crystal  space group  system  theory  remark  result
amorphous Ta$_2$O$_5$-ZrO$_2$-TiO$_2$ (molar ratio 39.9:37.8:22.4)  -  -  ML-r2SCAN+rVV10  a learned potential made the glass  density 6.67 g/cm³
CuIn3P2Se2  P-4m2  Fe on Cu's site, in the growth that favours it most  ML-r2SCAN+rVV10 with HSE06 band edges  further charges may be stable  formation energy with Fermi level in mid gap 0.47 eV